Surrogate-model predictions

P2/c ScNbO4(010) on Pm-3m Ca3SnO(110) was studied in ML-predicted r2SCAN+rVV10, where its work per unit area to separate the interface into two free surfaces equals 1.02 J/m^2.
a film of Cr₅B₃ (101) [I4/mcm] on Pt (100) [Fm-3m] was studied in ML-predicted r2SCAN+rVV10, where its work per unit area to separate the interface into two free surfaces equals 5.61 J/m^2.
Within ML-predicted r2SCAN+rVV10, a film of Nb₆C₅ (11-1) [C2/m] on HfB₂ (0001) [P6/mmm] is found to have a work per unit area to separate the interface into two free surfaces of 4.51 J/m^2.
a film of NbIr₃ (100) [Pm-3m] on Ag₂BaS₂ (0001) [P-3m1] was studied in ML-predicted r2SCAN+rVV10 (remark: this method failed a lab check: work of separation), where its work per unit area to separate the interface into two free surfaces equals 2.02 J/m^2.
a film of Re (0001) [P6₃/mmc] on LiC (101) [Immm] was studied in ML-predicted r2SCAN+rVV10 (remark: this method failed a lab check: work of separation), where its work per unit area to separate the interface into two free surfaces equals 2.21 J/m^2.
Fm-3m TaC(100) on P3121 IrGe4(10-11) was studied in ML-predicted r2SCAN+rVV10, where its work per unit area to separate the interface into two free surfaces equals 1.87 J/m^2.
Pmc21 AlGaN2(110) [wurtzite (10-10)] on Fm-3m SnF3(111) was studied in ML-predicted r2SCAN+rVV10, where its work per unit area to separate the interface into two free surfaces equals 1.59 J/m^2.
a film of K₂Se (111) [Fm-3m] on BaPdS₂ (110) [Cmcm] was studied in ML-predicted r2SCAN+rVV10, where its work per unit area to separate the interface into two free surfaces equals 0.45 J/m^2.
a film of BaCO₃ (100) [Pnma] on Be₂C (111) [Fm-3m] was studied in ML-predicted r2SCAN+rVV10, where its work per unit area to separate the interface into two free surfaces equals 0.8 J/m^2.
a film of Na (110) [Im-3m] on BaZnO₂ (01-12) [P3₁21] was studied in ML-predicted r2SCAN+rVV10 (remark: this method failed a lab check: work of separation), where its work per unit area to separate the interface into two free surfaces equals 0.76 J/m^2.
Within ML-predicted r2SCAN+rVV10, a film of RbH (100) [Fm-3m] on PrOI (001) [P4/nmm] is found to have a work per unit area to separate the interface into two free surfaces of 0.15 J/m^2.
a film of Mo₂GaC (0001) [P6₃/mmc] on AgAlSe₂ (103) [I-42d] was studied in ML-predicted r2SCAN+rVV10 (remark: this method failed a lab check: work of separation), where its work per unit area to separate the interface into two free surfaces equals 2.64 J/m^2.
R-3m Bi2Te3(0001) on Fm-3m SrO(100) was studied in ML-predicted r2SCAN+rVV10, where its work per unit area to separate the interface into two free surfaces equals 0.36 J/m^2.
Within ML-predicted r2SCAN+rVV10, a film of Hf₃Al₃C₅ (0001) [P6₃/mmc] on Tc (10-11) [P6₃/mmc] is found to have a work per unit area to separate the interface into two free surfaces of 4.01 J/m^2.
Within ML-predicted r2SCAN+rVV10, a K (110) coating on PdSi (011) (remark: this method has passed no lab check, and failed one on pairs that react) is found to have a reversible work per unit area to separate the interface into two free surfaces of 1.39 J/m^2.
a film of TaRu (101) [P4/mmm] on ZrTe (11-20) [P-6m2] was studied in ML-predicted r2SCAN+rVV10, where its work per unit area to separate the interface into two free surfaces equals 2.39 J/m^2.
a film of InBi (001) [P4/nmm] on NdSe (100) [Fm-3m] was studied in ML-predicted r2SCAN+rVV10, where its work per unit area to separate the interface into two free surfaces equals 0.74 J/m^2.
Within ML-predicted r2SCAN+rVV10, a film of CoPt (100) [P4/mmm] on Pd₇Se₂ (001) [P2₁/c] is found to have a work per unit area to separate the interface into two free surfaces of 3.31 J/m^2.
Within ML-predicted r2SCAN+rVV10, a film of Sn₂S₃ (001) [Pnma] on BN (110) [F-43m] is found to have a work per unit area to separate the interface into two free surfaces of 0.45 J/m^2.
a film of Pd₃Te₂ (010) [Cmcm] on LaPt₂ (100) [Fd-3m] was studied in ML-predicted r2SCAN+rVV10, where its work per unit area to separate the interface into two free surfaces equals 3.09 J/m^2.
a film of SrZn₂As₂ (10-11) [P-3m1] on CaCl₂ (010) [Pnnm] was studied in ML-predicted r2SCAN+rVV10, where its work per unit area to separate the interface into two free surfaces equals 0.4 J/m^2.
Within ML-predicted r2SCAN+rVV10, Fm-3m Cu(110) on Cmmm Ta5B6(010) is found to have a work per unit area to separate the interface into two free surfaces of 4.36 J/m^2.
Within ML-predicted r2SCAN+rVV10, a film of Sb (0001) [R-3m] on PrAlO₃ (01-12) [R-3c] (remark: this method failed a lab check: work of separation) is found to have a work per unit area to separate the interface into two free surfaces of 0.61 J/m^2.
Within ML-predicted r2SCAN+rVV10, a film of LiGa (111) [Fd-3m] on LaNi₂ (100) [Fd-3m] is found to have a work per unit area to separate the interface into two free surfaces of 1.82 J/m^2.